Rough figures, taken from calculations and perturbed at random.

For a system consisting of C on As's site next to C on As's site in CuAu-I ordered InGaAs2 (P-4m2, an ordered alloy), the approximate DFT-HSE06 complex binding energy ((C_As-C_As)^{2+} from C_As^{-} + C_As^{-} + 4 h⁺, energy cost of separating the pair) is about 1.6 eV.
Method: approximate r²SCAN with HSE06 band edges; property: n-type Schottky barrier height; structure: cadmium telluride (001) with an IrGe overlayer (remark: this method failed a lab check: a barrier's change between two contacts on one III–V crystal; this method failed a lab check: a barrier's change between two nitrides or other such compounds on Si or Ge); value: about 0.35 eV.
Modelling I4mm Pb2ZrTiO6(100) [perovskite (110)] on P-4m2 Si3Ge(210) [diamond structure (310)] with approximate r²SCAN+rVV10 with HSE06 band edges, one finds that the hole barrier from Pb2ZrTiO6 into Si3Ge is -3.79 eV.
Checked the approximate HSE06 with spin–orbit coupling electron barrier from In0.625Al0.375As into InP for the InAlAs (62.5% In)/indium phosphide interface (substrate: In0.5625Ga0.4375As(001)) and got about 0.19 eV.
Applied to the Mo0.5W0.5Se2/WTeS vdW heterojunction, approximate r²SCAN+rVV10 with HSE06 band edges gives the electron barrier from WTeS into Mo0.5W0.5Se2 as 0.3 eV.
